{"compound": "Au4Zn3Mn", "space_group": "I4/mmm", "method": "ML-r²SCAN", "ε2 at 0.75 eV excluding the intraband (Drude) term": 33.8}
{"compound": "Pt31ScC48", "space_group": "Cm", "method": "ML-r²SCAN", "ρ_calc [g/cm^3]": 12.3}
{"compound": "YPo", "space_group": "Fm-3m", "method": "ML-r2SCAN+rVV10", "ε2 at 1.5 eV excluding the intraband (Drude) term": 3.42}
{"compound": "CoCu3Al6", "space_group": "P-3m1", "method": "ML-r²SCAN", "B [GPa]": 130}
{"compound": "La4GeAs2S", "space_group": "P2/m", "method": "ML-r2SCAN+rVV10", "ε2 at 1.5 eV excluding the intraband (Drude) term": 9.0}
{"compound": "Ag2V3O9", "space_group": "P63/mcm", "method": "ML-r²SCAN", "maximum plasma energy ħω_p [eV]": 1.48}
{"compound": "Rb3Sc3HfS8", "space_group": "R-3m", "method": "ML-r2SCAN+rVV10 shifted to the HSE06 gap", "static electronic birefringence": 0.178}
{"compound": "C4H10N4O2", "space_group": "C2/c", "method": "ML-r2SCAN+rVV10 shifted to the HSE06 gap", "ideal PCE at 0.5 μm absorber thickness (direct transitions only) [%]": 0.0}
{"compound": "YAgO2", "space_group": "I41md", "method": "ML-r²SCAN", "effective hole mass parallel to the ab plane [m_0]": 1.17}
{"compound": "WAl31Bi16P16", "space_group": "C2", "method": "ML-r²SCAN", "largest shear component of the piezoelectric strain tensor [pC/N]": 2.52}
{"compound": "MgIr3Au4", "space_group": "I4/mmm", "method": "ML-r²SCAN", "fraction of incident sunlight absorbed by an opaque specimen [%]": 31.9}
{"compound": "TmHPo", "space_group": "P-6m2", "method": "ML-r²SCAN", "ρ_calc [g/cm^3]": 10.4}